Calculated results with some random noise added

We ran approximate HSE06 on a single La atom replacing Hf in the first coordination shell of a single Sr atom replacing Hf in HfO2 (space group Pca21) (remark: the host may rearrange around La_Hf–Sr_Hf(0)) and found that its 0/-1 level, VBM-referenced is 1.16 eV.